crystal; symmetry; case; theory; remark; (0/−) defect level above the top of the valence band [eV]
CaZnS2; Pmc2_1, no. 26; S monovacancy; ML-DD-RSH-CAM; further charges may be stable; 3.81
TiSnO4; I4_1md, no. 109; Zr replacing Sn; ML-r²SCAN with HSE06 band edges; further charges may be stable; 3.51
SrIn2O4; Fddd, no. 70; In-on-Sr antisite; ML-DD-RSH-CAM; further charges may be stable; 4.13
YHfC4N7; P-6m2, no. 187; Ta replacing Hf; ML-DD-RSH-CAM; further charges may be stable; 4.31
ZnP2S4; P21/c; O on P's site; ML-r²SCAN+rVV10 with HSE06 band edges; further charges may be stable; 1.39
Ag2CdSiTe4; I-42m, no. 121; Co replacing Cd; ML-hybrid DFT (HSE06); further charges may be stable; 0.99
Li2CaGeO4; I-42m, no. 121; N replacing O; ML-r²SCAN with HSE06 band edges; further charges may be stable; 2.85
BaO; P6_3/mmc, no. 194; K replacing Ba; ML-hybrid DFT (HSE06); further charges may be stable; 0.24
LiPF6; R-3, no. 148; F monovacancy; ML-DD-RSH-CAM; further charges may be stable; 9.34
Zn2Si2As3P; C2; Li on Zn's site; ML-DD-RSH-CAM; further charges may be stable; 0.01
Sc2GeSe4; Fd-3m, no. 227; Mg replacing Sc; ML-r²SCAN+rVV10 with HSE06 band edges; further charges may be stable; 0.00
AgMg2GaS4; I-42m, no. 121; S monovacancy; ML-r²SCAN with HSE06 band edges; further charges may be stable; 3.09
Pt2SnS6; C2/m, no. 12; Sm replacing Sn; ML-hybrid DFT (HSE06); "further charges may be stable; 4f levels left out"; 0.29
Si3BAs5; C2/m, no. 12; Ge replacing B; ML-DD-RSH-CAM; further charges may be stable; 1.02
Ag2InAlTe4; I-4, no. 82; Te monovacancy; ML-DD-RSH-CAM; further charges may be stable; 1.24
SiO2; P3_221, no. 154; Zn replacing Si; ML-PBE0; further charges may be stable; 2.72
ordered Mo0.5W0.5O3; C2/m, no. 12; Nd replacing Mo; ML-r²SCAN with HSE06 band edges; "further charges may be stable; 4f levels left out"; 1.31
Ca3VN3; Cmcm, no. 63; C replacing N; ML-r²SCAN with HSE06 band edges; further charges may be stable; 0.85
BaCu2GeS4; P3_121, no. 152; K replacing Ba; ML-r²SCAN with HSE06 band edges; further charges may be stable; 0.13
K2C3O5N4; P2_1/c, no. 14; K self-interstitial; ML-DD-RSH-CAM; further charges may be stable; 4.70
pirquitasite (Ag2ZnSnS4); I-4, no. 82; Fe replacing Sn; ML-r²SCAN with HSE06 band edges; further charges may be stable; 0.69
baghdadite (Ca3ZrSi2O9); -; Ni replacing Ca; ML-hybrid DFT (HSE06); further charges may be stable; 4.44
CaYCuTeSe2; Cmcm, no. 63; N replacing Se; ML-r²SCAN+rVV10 with HSE06 band edges; further charges may be stable; 0.02
TiPtSi; F-43m, no. 216; Ti monovacancy; ML-hybrid DFT (HSE06); further charges may be stable; 0.61
AgAlTe2; I-42d; Ag vacancy; ML-r²SCAN+rVV10 with HSE06 band edges; further charges may be stable; 0.06
K2Ga2Se2SO; P1; S vacancy; ML-hybrid DFT (HSE06); further charges may be stable; 3.15
BaCO3; Pnma, no. 62; O monovacancy; ML-r²SCAN with HSE06 band edges; further charges may be stable; 5.95
MgHf2O5; Cmcm, no. 63; Cl replacing O; ML-hybrid DFT (HSE06); further charges may be stable; 5.88
Pd3P2S8; P-3m1, no. 164; H replacing S; ML-DD-RSH-CAM; further charges may be stable; 2.27
Cu2CdSiSeS3; Cm, no. 8; C replacing Se; ML-hybrid DFT (HSE06); further charges may be stable; 0.78
ZrS3; Cmcm, no. 63; Cl replacing S; ML-hybrid DFT (HSE06); further charges may be stable; 1.73